formula	theory	remark	result
silicon aluminum oxynitride glass (Si₀.₈₄Al₀.₁₆O₁.₃₄₉N₀.₃₈₁)	ML-hybrid DFT (HSE06)	a learned potential made the glass	estimated band gap including tail states 5.01 eV
amorphous Si53Al25Y22 oxynitride with 20% N	ML-hybrid DFT (HSE06)	a learned potential made the glass	estimated band gap including tail states 4.70 eV
amorphous Si68Ta26Al6 oxide	ML-hybrid DFT (HSE06)	a learned potential made the glass	estimated band gap including tail states 5.12 eV
amorphous Sr60As40 oxide	ML-DFT (r2SCAN)	a learned potential made the glass	estimated band gap including tail states 3.55 eV
Si₀.₆₄Ta₀.₂₇Sc₀.₀₉O₂.₀₉ glass	ML-hybrid DFT (HSE06)	a learned potential made the glass	estimated band gap including tail states 5.18 eV
S₀.₆₃Ga₀.₂₁Sb₀.₁₆ glass	ML-r2SCAN+D3	a learned potential made the glass	estimated band gap (tail states excluded) 1.85 eV
Te₀.₅₇Ge₀.₃₇Ga₀.₀₆ glass	ML-hybrid DFT (HSE06)	a learned potential made the glass	estimated band gap (tail states excluded) 1.25 eV
silicon strontium oxynitride glass (Si₀.₇Sr₀.₃O₁.₀₇₄N₀.₄₁₈)	ML-hybrid DFT (HSE06)	a learned potential made the glass	estimated band gap including tail states 4.31 eV
amorphous Si46Sr22Al21Ti11 oxide	ML-hybrid DFT (HSE06)	a learned potential made the glass	estimated band gap including tail states 4.79 eV
amorphous Ge26Sb8Se66	ML-hybrid DFT (HSE06)	a learned potential made the glass	estimated band gap (tail states excluded) 2.25 eV
Si₀.₈₂Ta₀.₁₈O₂.₀₉ glass	ML-DFT (r2SCAN)	a learned potential made the glass	estimated band gap including tail states 4.38 eV
amorphous La56Si28Sc16 oxide	ML-hybrid DFT (HSE06)	a learned potential made the glass	estimated band gap including tail states 5.39 eV
silicon magnesium oxynitride glass (Si₀.₇₇Mg₀.₂₃O₁.₃₃₂N₀.₂₉₂)	ML-hybrid DFT (HSE06)	a learned potential made the glass	estimated band gap including tail states 4.69 eV
amorphous Ga15Si10S48Te27	ML-hybrid DFT (HSE06)	a learned potential made the glass	estimated band gap (tail states excluded) 1.77 eV
Se₀.₅₈Te₀.₂₂P₀.₁₂Si₀.₀₈ glass	ML-r2SCAN+D3	a learned potential made the glass	estimated band gap (tail states excluded) 1.37 eV
Si₀.₅₉Se₀.₂₁As₀.₂ glass	ML-hybrid DFT (HSE06)	a learned potential made the glass	estimated band gap (tail states excluded) 2.04 eV
Ta₀.₄₈Si₀.₂₈Sr₀.₂₄O₂ glass	ML-DFT (r2SCAN)	a learned potential made the glass	estimated band gap including tail states 3.92 eV
silicon aluminum strontium oxynitride glass (Si₀.₆₆Al₀.₁₈Sr₀.₁₆O₁.₅₄₈N₀.₁₃₅)	ML-hybrid DFT (HSE06)	a learned potential made the glass	estimated band gap including tail states 4.92 eV
S₀.₃₈As₀.₂₅Ga₀.₂₂Ge₀.₁₅ glass	ML-hybrid DFT (HSE06)	a learned potential made the glass	estimated band gap (tail states excluded) 2.15 eV
S₀.₆₉Ge₀.₂₁Sb₀.₁ glass	ML-hybrid DFT (HSE06)	a learned potential made the glass	estimated band gap (tail states excluded) 2.92 eV
amorphous Ge31Sb8Te46Se15	ML-hybrid DFT (HSE06)	a learned potential made the glass	estimated band gap (tail states excluded) 1.36 eV
Se₀.₃₉Te₀.₂₄Si₀.₂₁Sb₀.₁As₀.₀₆ glass	ML-hybrid DFT (HSE06)	a learned potential made the glass	estimated band gap (tail states excluded) 2.12 eV
silicon magnesium oxynitride glass (Si₀.₅₂Mg₀.₄₈O₁.₄₀₉N₀.₀₇₄)	ML-DFT (r2SCAN)	a learned potential made the glass	estimated band gap including tail states 3.81 eV
magnesium strontium silicon oxynitride glass (Mg₀.₄₈Sr₀.₂₈Si₀.₂₄O₀.₈₈₇N₀.₂₃₆)	ML-hybrid DFT (HSE06)	a learned potential made the glass	estimated band gap including tail states 3.48 eV